crystal	space group	functional	sum of IR intensities [km/mol]
full-Heusler Ba2AuSb	-	ML-r2SCAN+rVV10 and r2SCAN	846
orthorhombic NaBr	Cmce	ML-DFT-r2SCAN	211